Ti3V3S in Fd-3m
functional: ML-DFT-r2SCAN
remark: without LO-TO splitting
highest optical phonon frequency at Γ: 401 cm-1

Sr4CoRe2O12 in R-3m
functional: ML-r2SCAN+U and HSE06
ε_inf: 4.78

Mg3Bi3SIO14 in I212121
functional: ML-DFT-r2SCAN
remark: without LO-TO splitting
highest optical phonon frequency at Γ: 955 cm-1

Gd2InSbO7 in Imma
functional: ML-DFT-r2SCAN
hole effective mass m_h*: 1.37 mₑ

In0.3125Ga0.6875As0.1875Sb0.8125/In0.4375Al0.375Ga0.1875Sb heterojunction, (001) orientation, at the in-plane lattice constant of GaSb
functional: ML-HSE06 + spin-orbit coupling
remark: this method failed a lab check
conduction band offset of In0.4375Al0.375Ga0.1875Sb with respect to In0.3125Ga0.6875As0.1875Sb0.8125: 0.58 eV

BaFeIO6 in P312
functional: ML-DFT-r2SCAN
remark: without LO-TO splitting
highest optical phonon frequency at Γ: 698 cm-1

CaZrO3 (calcium zirconate) in Pnma, F(O) defect
functional: ML-r2SCAN with HSE06 band edges
remark: further charges may be stable
E(+/0) - E_VBM: 5.53 eV

MgZr5Nb6 in Immm, (100) surface plane
functional: ML-DFT-r2SCAN
work function φ: 4.24 eV